SbAsS4 (C2221); ML-r2SCAN+rVV10; electron effective mass 0.72 mₑ
ZrTl2O3 (C2/c); ML-r2SCAN; electron effective mass 0.57 mₑ
Li8W3O11 (P21/c); ML-r2SCAN; electron effective mass 3.7 mₑ
CaAsO2Br (P21/m); ML-r2SCAN; electron effective mass 0.94 mₑ
WNbCrO6 (P42nm); ML-r2SCAN+U; electron effective mass 1.77 mₑ
Cu2ThBa2Te8P6 (Fdd2); ML-r2SCAN+rVV10; electron effective mass 0.76 mₑ
Hg2SrBaO2Se2 (P3m1); ML-r2SCAN; electron effective mass 0.204 mₑ
CrNi24Zn5O30 (C2/m); ML-r2SCAN+U; electron effective mass 0.60 mₑ
HgRbCsCl4 (I4mm); ML-r2SCAN+rVV10; electron effective mass 0.49 mₑ
MgSr3Si2O8 (C2/c); ML-r2SCAN; electron effective mass 0.44 mₑ
LaSnSbO6 (P-31c); ML-r2SCAN; electron effective mass 0.47 mₑ
Cs8Sn2Hg3Bi6O20 (C2/m); ML-r2SCAN; electron effective mass 0.83 mₑ
CuTlScSi2S6 (Cmcm); ML-r2SCAN; electron effective mass 3.8 mₑ
PbRb4Br6 (R-3c); ML-r2SCAN+rVV10; electron effective mass 1.56 mₑ
Sr5Ge2N6 (C2/m); ML-r2SCAN; electron effective mass 0.31 mₑ
VNbNiO6 (P-1); ML-HSE06 with spin-orbit coupling where it matters, over all directions; electron effective mass 4.6 mₑ
C10H8Br2CdN2 (Pban); ML-r2SCAN+rVV10; electron effective mass 4.4 mₑ
AgCo3(HPO4)2(PO4) (C2/c); ML-r2SCAN+U; electron effective mass 21.7 mₑ
Mn3VTa2(PO4)6 (R3); ML-r2SCAN+U; electron effective mass 18.8 mₑ
Bi2S7 (P-1); ML-r2SCAN+rVV10; electron effective mass 0.55 mₑ
C6H12Se4Sr2O2Sn (P-1); ML-r2SCAN+rVV10; electron effective mass 1.23 mₑ
Hg2Br3F (C2/m); ML-r2SCAN+rVV10; electron effective mass 0.41 mₑ
Mg3Rb2H8 (C2/m); ML-r2SCAN; electron effective mass 0.55 mₑ
Nb7Mg2LaRa3O24 (C2/m); ML-r2SCAN; electron effective mass 0.87 mₑ
Y4Bi2Sb4Ru3O24 (P2/m); ML-r2SCAN+U; electron effective mass 5.2 mₑ
C12H10Nb2N4O10 (P21/m); ML-r2SCAN+rVV10; electron effective mass 3.4 mₑ
CoInSrSe2 (C2/m); ML-r2SCAN; electron effective mass 2.65 mₑ
SrZr4As6O24 (R-3); ML-r2SCAN; electron effective mass 4.5 mₑ
Na2MoF5 (C2/c); ML-r2SCAN+U+rVV10; electron effective mass 0.82 mₑ
Ta2Na8O9 (P-1); ML-r2SCAN; electron effective mass 0.54 mₑ
NpCa2Rb2O6 (P1); ML-r2SCAN; electron effective mass 20.1 mₑ
O30H46 (Pcca); ML-r2SCAN+rVV10; electron effective mass 2.49 mₑ